Estimates, from a fitted model

compound | ML-estimated elastic modulus [gigapascals]
Ti3Si0.52Ge0.48C2: 320
Cd2S5SbZr: 57
Cl2CoO13V2: 48
CdCu2Zn: 90
BaNd2O6Zn2: 160
C4NTa3Ti2: 490
Ti0.6V0.4C: 480
BeTm: 110
Fe2Co2Si2C: 250
Sc0.9Yb1.1Si2O7: 200
Ti0.95Cr0.05: 110
TaHfZrAgMoC5: 330
CeP3: 100
CSiZr2: 260
Li3Ba3Ni4N4: 80
Ca0.2La1.8C2.949: 100
Ti0.36Ta0.4171Sr0.0129V0.21C (Fm-3m): 490
Hf0.3Nb0.7B2: 547
C3NV2Zr2: 400
CoNV: 340
Br2O5: 28
Ti0.99Nb0.01C: 470
CoH4C5N3: 25
AsSb3Sr5: 54
CsNiPO4: 66
Al2.9285Co0.1025Ni1.947Fe0.022: 230
Ni4Sn2.1Sb9.9: 110
AgO2Tb: 90
Ti0.71Nb0.29N: 440
Fe6.31Te1.69: 100
Ca3Sn: 48
Cu2Ti: 150